Surrogate-model predictions

[ML-r2SCAN+rVV10] Fm-3m TbAs(100) on Pm-3m NbIr3(100): ideal work of separation = 3.24 J m⁻²
[ML-r2SCAN+rVV10] hexagonal GaN (0001)B grown on orthorhombic AlInN₂ (010) [wurtzite (10-10)]: ideal work of separation = 2.94 J m⁻²
[ML-r2SCAN+rVV10] P4/mmm FePt(001) on R-3c PrAlO3(01-12) (remark: this method failed a lab check: work of separation): ideal work of separation = 2.11 J m⁻²
[ML-r2SCAN+rVV10] Cd (0001) on a V₂C (110) substrate (remark: this method has passed no lab check, and failed one on pairs that react): ideal work of separation = 2.27 J m⁻²
[ML-r2SCAN+rVV10] Fm-3m Rh(111) on P43212 Y2Ge2O7(001) (remark: this method failed a lab check: work of separation): ideal work of separation = 1.13 J m⁻²
[ML-r2SCAN+rVV10] tetragonal Nb₄O₅ (201) grown on hexagonal Li₃As (0001) (remark: this method failed a lab check: work of separation): ideal work of separation = 1.01 J m⁻²
[ML-r2SCAN+rVV10] cubic PtSn₂ (111) grown on monoclinic Zn₃Mo₂O₉ (001) (remark: this method failed a lab check: work of separation): ideal work of separation = 0.55 J m⁻²
[ML-r2SCAN+rVV10] Fm-3m Al(100) on Fm-3m Ca(111): ideal work of separation = 1.69 J m⁻²
[ML-r2SCAN+rVV10] rutile RuO₂ (110) grown on hexagonal ZrB₂ (10-11): ideal work of separation = 3.06 J m⁻²
[ML-r2SCAN+rVV10] Hf (0001) on a LiYF₄ (112) substrate (remark: this method failed a lab check: a work of adhesion's change between two substrates): ideal work of separation = 0.88 J m⁻²
[ML-r2SCAN+rVV10] hexagonal AlB₂ (0001) grown on hcp Os (10-11): ideal work of separation = 5.45 J m⁻²
[ML-r2SCAN+rVV10] spinel Ag₂MoO₄ (110) grown on tetragonal Ga₂AsP (100) [zincblende (110)]: ideal work of separation = 1.18 J m⁻²
[ML-r2SCAN+rVV10] Pnma Ni2Si(100) on C2/m TaSb2(001): ideal work of separation = 3.59 J m⁻²
[ML-r2SCAN+rVV10] monoclinic TaSe₃ (10-1) grown on cubic Ir (111): ideal work of separation = 1.11 J m⁻²
[ML-r2SCAN+rVV10] Cmcm ZrSi(010) on Pnma IrSi(101): ideal work of separation = 2.91 J m⁻²
[ML-r2SCAN+rVV10] CuZn (110) on a MoSi₂ (001) substrate (remark: this method has passed no lab check, and failed one on pairs that react): ideal work of separation = 2.71 J m⁻²